Values estimated by a neural network for possibly hypothetical materials (not calculations).

amorphous Si42P29Ti29 | ML-r2SCAN meta-GGA (remark: a learned potential made the glass; the modulus is about 15% above a fully relaxed glass's) | Young's modulus: 124 GPa
amorphous Sr54Au46 oxide | ML-r2SCAN+rVV10 (remark: a learned potential made the glass) | Young's modulus: 47.5 GPa
amorphous C60Si33O7 at 2.772 g/cm³ | ML-r2SCAN+rVV10 (remark: a learned potential made the glass) | Young's modulus: 256 GPa
amorphous Hf86Zr14 oxide | ML-r2SCAN+rVV10 (remark: a learned potential made the glass) | Young's modulus: 151 GPa